Estimates for ideal, clean interfaces

Crystal; Theory; Remark; Work of separation [J/m²]
Ru (0001) covered by Ga (111); ML-predicted r2SCAN+rVV10; -; 3.6
Cmcm SrSn(010) on P4mm BaTiO3(110); ML-predicted r2SCAN+rVV10; this method failed a lab check: work of separation; 0.9
Gd2Ti2O7 (100) covered by Li (100); ML-predicted r2SCAN+rVV10; this method failed a lab check: work of separation; 1.9
Sb2Te2Se (0001) covered by SiO2 (110) (I-42d); ML-predicted r2SCAN+rVV10; -; 0.5
Zr5Te4 (110) covered by SrPd2 (100); ML-predicted r2SCAN+rVV10; -; 1.6
BeS (110) covered by Lu (0001); ML-predicted r2SCAN+rVV10; this method failed a lab check: work of separation; 1.6
P63/mmc WB2(0001) on Pm-3m RuAl(110); ML-predicted r2SCAN+rVV10; -; 5.5
Li2Te (110) covered by LaZn (110); ML-predicted r2SCAN+rVV10; this method failed a lab check: work of separation; 0.8
AlF3 (0001) covered by CuBSe2 (101); ML-predicted r2SCAN+rVV10; -; 0.5
Fm-3m PtIn2(111) on F-43m InAs(111)A; ML-predicted r2SCAN+rVV10; this method failed a lab check: work of separation; 1.1
Si (100) covered by MoC (10-10); ML-predicted r2SCAN+rVV10; this method failed a lab check: work of separation; 3.1
NaCl (100) covered by LaOCl (001); ML-predicted r2SCAN+rVV10; -; 0.4